compound, space group, system, theory, remark, result
Fm-3m Ag(100) on I-42d CuGaTe2(103), -, -, ML-r²SCAN+rVV10 with HSE06 band edges, this method failed a lab check, electron injection barrier 0.8 eV
Y18TeAs6P3Se2, P-43m, -, ML-r²SCAN+rVV10, -, formation energy -1.4 eV/atom
Nb3GeS3, P63/m, (12-31)-oriented surface, ML-r²SCAN+rVV10, -, surface energy per unit area 1.1 J/m2
Al, -, isolated Hf solute atom, ML-r2SCAN meta-GGA, -, ΔH_sol (elemental solute reference) -1.1 eV
erbium tantalum carbide ErTaC2, R-3m, (01-12)-oriented surface, ML-GGA-PBEsol, -, work function φ 3.6 eV
Hf8Zr16N6O3, C2/m, (001) surface, ML-r2SCAN meta-GGA, -, work function φ 3.8 eV
praseodymium tantalum oxide PrTaO4, P2/c, "neutral praseodymium monovacancy (V_{Pr}), praseodymium-rich environment", ML-r2SCAN meta-GGA, -, formation energy E_f 14.6 eV
Y3Pa4FeSe4N8, P3m1, interstitial selenium (Se_{i}), ML-HSE06 hybrid DFT, further charges may be stable, (0/+) thermodynamic transition level above the valence band edge 0.6 eV
"amorphous SiO2/HfO2 with an oxide layer of Te, at 10.9×10¹⁴ cations/cm²", -, -, ML-r2SCAN meta-GGA, a learned potential made the glass; this method failed a lab check; the HfO2 is largely crystalline, threshold voltage shift ΔV_th -0.91 V
Ta-Ti-Ni compound TaTi2Ni9, R-3m, (0001)-oriented surface, an ML model of the study of adsorption in HSE06 (starting from r²SCAN's structures), -, HSE06-calculated oxygen adsorption energy ΔE_O -0.9 eV
AlSiSe3, P-31m, -, ML-HSE06 hybrid DFT, -, clamped-ion dielectric permittivity ε(∞) 6.7
Na-Sr-Hg-Bi compound NaSrHgBi, F-43m, "(100)-oriented surface, from the bulk band edges", ML-HSE06 hybrid DFT, -, IP 3.1 eV
"amorphous Si0.815C0.185:H (19 at.% H, 2.322 g/cc)", -, -, ML-r²SCAN+rVV10, a learned potential made the glass, energy of formation 0.2 eV/atom
Ba2NdSc2Mo3O10, P1, -, ML-r²SCAN+U, -, shear modulus μ 75 GPa
rubidium potassium hafnium oxide Rb3KHf2O6, P21/m, -, ML-r2SCAN meta-GGA, -, r2SCAN high-frequency relative permittivity 3.1
"a-Al2O3/BeSb interface, with 2 interfacial O atoms per nm²", -, -, ML-r2SCAN meta-GGA, a learned potential made the glass, unrelaxed W_sep 2.1 J/m2
copper telluride Cu3Te8, Cmc21, (110)-oriented surface, ML-r²SCAN+rVV10, -, work function φ 4.9 eV
a-Ga0.6Er0.4O0.91N0.39/InGaAs2 gate stack, -, -, ML-r²SCAN with hybrid band edges, a learned potential made the glass; this method failed a lab check; 4f levels left out, CBO (Ga0.6Er0.4O0.91N0.39 minus InGaAs2) 1.5 eV
Nb3Si2(110) contact to AgInS2(101), -, -, ML-r²SCAN+rVV10 with HSE06 band edges, this method failed a lab check, electron injection barrier 0.2 eV
Zr6Nb2VSb3C12, P2, (101)-oriented surface, ML-r2SCAN meta-GGA, -, work function φ 3.9 eV
monolayer GaS on ZrTe2, -, -, ML-r²SCAN+rVV10, -, unrelaxed work of adhesion 0.2 J/m2
TaAs(001) contact to CaPdF6(01-12), -, -, ML-r²SCAN+rVV10 with HSE06 band edges, this method failed a lab check, electron injection barrier 1.1 eV
Ca9As2Se6, P-3, -, ML-r2SCAN meta-GGA, -, hole mass 0.8 mₑ
a-Tm0.6Al0.4O1.5/single-layer WSe2 gate stack, -, -, ML-r²SCAN with hybrid band edges, a learned potential made the glass; this method failed a lab check; 4f levels left out, CBO (Tm0.6Al0.4O1.5 minus WSe2) 2.3 eV